# Estimates from a network trained on simulations for real and hypothetical materials

Y<sub>4</sub>NS<sub>3</sub>Cl<sub>3</sub> (P6<sub>3</sub>mc, No. 186) by ML-r2SCAN → mean phonon frequency 205 cm-1
Na<sub>3</sub>PO<sub>4</sub> (trisodium phosphate) (Pnma, No. 62) by ML-r2SCAN → mean phonon frequency 396 cm-1
Ba<sub>3</sub>Ac<sub>2</sub>La<sub>4</sub>Se<sub>12</sub> (C2/c, No. 15) by ML-r2SCAN+rVV10 → mean phonon frequency 109 cm-1
InAl7N8 (P-42m) by ML-r2SCAN → mean phonon frequency 504 cm-1
Ti<sub>5</sub>CN<sub>4</sub> (R-3m, No. 166) by ML-r2SCAN → mean phonon frequency 406 cm-1
ScAuP (P6<sub>3</sub>mc, No. 186) by ML-r2SCAN → mean phonon frequency 175 cm-1
CaZnS2 (P-4m2) by ML-r2SCAN → mean phonon frequency 195 cm-1
SrCu2Ga (R-3m) by ML-r2SCAN → mean phonon frequency 133 cm-1
CuGaCrS<sub>4</sub> (Imma, No. 74) by ML-r2SCAN+U → mean phonon frequency 228 cm-1
KLu<sub>9</sub>ZnCO<sub>9</sub>F<sub>16</sub> (P2<sub>1</sub>/m, No. 11) by ML-r2SCAN → mean phonon frequency 327 cm-1
LuNb<sub>10</sub>O<sub>15</sub> (Cmce, No. 64) by ML-r2SCAN+U → mean phonon frequency 348 cm-1
ZnFe (Pm-3m) by ML-r2SCAN → mean phonon frequency 171 cm-1